{"formula": "P21/m NbSe3(001) on Fm-3m CaO(100)", "xc": "ML-r2SCAN+rVV10 with HSE06 band edges", "remark": "this method failed a lab check", "electron injection barrier [eV]": 4.19}
{"formula": "amorphous Si58Hf42 oxide", "xc": "ML-r2SCAN with HSE06's shift", "remark": "a learned potential made the glass; this method failed a lab check", "estimated E_Tauc [eV]": 6.10}
{"formula": "NiAu8Zn2", "sg": "C2/m", "xc": "ML-DFT-r2SCAN", "E_form [eV/atom]": -0.06}
{"formula": "(132)-oriented orthorhombic CoNi8Ir8Ru5W2 surface", "sg": "Cmmm, No. 65", "xc": "an ML model of the study of adsorption in HSE06 (starting from r2SCAN's structures)", "ΔE_ads(CO) at the HSE06 level [eV]": -2.21}
{"formula": "Zn0.5Cd0.5Te/Hg0.25Zn0.75Te on ZnTe(001)", "xc": "ML-HSE06 with spin–orbit coupling", "remark": "this method failed a lab check", "CBM of Hg0.25Zn0.75Te relative to Zn0.5Cd0.5Te [eV]": -0.16}
{"formula": "Ge/Si1−xGex (x = 0.0625) heterojunction, (110) orientation, at the in-plane lattice constant of Ge", "xc": "ML-HSE06 with spin–orbit coupling", "remark": "this method failed a lab check", "VBM of Ge relative to Si0.9375Ge0.0625 [eV]": 0.53}
{"formula": "HfC/In2AsP(001) interface", "xc": "ML-DFT-r2SCAN", "interface energy [J/m2]": 0.69}
{"formula": "(114)-oriented tetragonal Pd-Ni-Ga compound Pd3Ni4Ga surface", "sg": "I4/mmm, No. 139", "xc": "ML-RPBE", "energy of adsorption of OH (GGA-RPBE) [eV]": 0.13}
{"formula": "film of Cr(110) on Si3N4(0001) (β-silicon nitride structure)", "xc": "ML-r2SCAN+rVV10 with HSE06 band edges", "electron injection barrier [eV]": 3.53}
{"formula": "Pr2O2Te(102) deposited on CoGe(001)", "xc": "ML-r2SCAN+rVV10", "remark": "this method failed a lab check", "work of separation per unit area [J/m2]": 1.57}
{"formula": "(011)-oriented monoclinic Co(BrN3)2·H2N surface", "sg": "P2_1/c, No. 14", "xc": "ML-DFT-r2SCAN", "IP [eV]": 6.47}
{"formula": "trigonal rubidium lanthanum magnesium chloride (RbLaMgCl6)", "sg": "P-31c, No. 163", "xc": "ML-r2SCAN+rVV10", "estimated band gap E_g [eV]": 5.30}
{"formula": "tetragonal strontium lithium titanium oxide (Sr2Li2Ti5O12)", "sg": "P4/n, No. 85", "case": "Sr/Ti site exchange, charge: 0", "xc": "ML-DFT-r2SCAN", "energy required to interchange two atoms on nearby lattice sites [eV]": 3.34}
{"formula": "(111)-oriented monoclinic CaSi4O9 surface", "sg": "C2, No. 5", "case": "from the bulk band edges", "xc": "ML-DFT-HSE06", "IP [eV]": 8.46}
{"formula": "cubic molybdenum zinc carbide (Mo3Zn3C)", "sg": "Fd-3m, No. 227", "case": "(111) slab", "xc": "ML-DFT-r2SCAN", "r2SCAN-calculated hydrogen adsorption energy ΔE_H [eV]": -1.13}
{"formula": "orthorhombic lithium iron fluoride (Li2FeF4)", "sg": "Cmmm, No. 65", "xc": "ML-r2SCAN+U", "estimated band gap E_g [eV]": 3.47}